Estimates, from a fitted model

Columns: ML-estimated incompressibility [GPa]; ML-estimated energy of formation [eV/atom]; ML-estimated atomic volume [Å³/atom]; ML-estimated melting point [kelvin]; ML-estimated thermal conductivity κ [W m⁻¹ K⁻¹]
Cr2Ge9N14: 175 -0.28 11.82 1806 14.7
monoclinic NdOI [C2/m, #12]: 39.4 -3.0 25.5 1680 2.71
TbPt3Si: 165 -1.1 17.05 1834 10.7
NiV2O4: 176 -2.2 10.29 2009 6.5
Al2Ge2ZnO8: 107 -2.5 13.18 1775 4.07
Zr3Ni3Sb7: 100 -0.64 20.6 1490 13.6
Cu2ReO4: 42.2 -1.2 14.27 926 2.15
LiCrF4: 60 -3.1 10.78 1167 2.78
O6S2Te: 23.6 -1.2 15.26 544 2.00
MgTc3O9F5: 27.2 -1.9 14.32 657 2.17
Ba0.42Ni4Sb8.31Sn3.69: 76 -0.27 23.1 1047 16.9
Na2MoS4: 21.5 -0.9 24.0 865 1.46
Ag3As: 86 0.03 17.70 915 20.9
cubic MnSiIr [F-43m, #216]: 172 -0.56 14.24 1702 10.3
CsHoCo4Sb4: 53 -0.41 21.7 1360 9.0
Ni7Si: 205 -0.23 10.84 1585 48.9
NaY(SiO3)2: 89 -3.3 12.61 1694 3.75
Bi2S0.2Se2.8: 40.1 -0.29 28.1 959 0.76
S3Tl2 [Ia-3]: 23.3 -0.23 25.9 672 0.74
Ti0.2Nb0.8: 153 -0.05 17.93 2151 19.8
Cu2O4Pd: 133 -0.61 10.91 1220 5.2
NiH2: 144 0.01 5.85 902 40.3
Sc0.04Cr1.96O3: 231 -2.4 9.65 2453 11.8
F2: 4.01 -0.22 15.15 78.0 2.33
rhombohedral MnAsSe3 [R-3, #148]: 33.2 -0.42 23.9 922 3.66
LaOs2Al9.253Si0.487: 113 -0.48 17.15 1724 5.8
TbAs3C3NClO13: 32.8 -1.6 16.41 846 1.95
Ag2SiSn: 78 0.04 19.67 750 37.4
TbLiSi2: 73 -0.58 18.48 1539 15.4
MoS3: 35.5 -0.64 19.76 1001 7.9
Cu0.588Ni0.012In0.24Sn0.16: 94 -0.05 16.06 870 51
NbSb: 132 -0.38 20.7 1944 9.7